Estimated by a model fitted to DFT

zinc-blende AlAs in F-43m, substitutional boron on the aluminum sublattice next to carbon substituting for aluminum / ML-predicted HSE06 / binding energy in the neutral charge state: 0.07 eV
monoclinic Ga2O3, complex of an extra H atom between lattice sites and the F interstitial at nearest-neighbour separation / ML-estimated HSE06 / pair binding energy for a Fermi level at the host's own trapped hole's level: -0.05 eV
monoclinic HfO2 in P21/c, nearest-neighbor pair of an extra, interstitial F atom and an extra, interstitial Cu atom / ML-predicted HSE06 / pair binding energy at total charge +1: 0.86 eV
germanium, interstitial Fe next to interstitial Fe / estimated HSE06 / binding energy of the +2 complex: 0.13 eV
rutile GeO2, Sc-on-Ge substitution directly beside Cl at an interstitial site / estimated HSE06 / binding energy of the pair in charge state +2: 1.24 eV
InGaZnO4 in P2/m, Mn-on-Ga substitution with a single Zn vacancy as its nearest neighbour, an ordered alloy / surrogate HSE06 / stabilization energy of the pair in Mn_Ga(0) + v_Zn(-2) → Mn_Ga–v_Zn(-2): 0.1 eV
wurtzite AlN in P63mc, Si on N's site next to Te on N's site / ML-estimated HSE06 / binding energy, neutral complex from neutral partners: 3.58 eV
ZrSiO4 in I41/amd, Re_Si-Ta_Si pair / estimated HSE06 / binding energy (positive if they attract) (Re_Si(0) + Ta_Si(0) → Re_Si–Ta_Si(0)): 0.88 eV